Calculated results with some random noise added

Compound, Symmetry, Case, Functional, Remark, E(+5/+4) - E_VBM [eV]
HfO2, Pca2_1, pair made of a substitutional Sr impurity at the Hf site and a substitutional C impurity at the O site, approximate hybrid DFT (HSE06), C_O–Sr_Hf(+5) has rearranged away from the named sites; C_O–Sr_Hf(+5) may not be converged; C_O–Sr_Hf(+4) has rearranged away from the named sites; C_O–Sr_Hf(+4) may not be converged, 0.46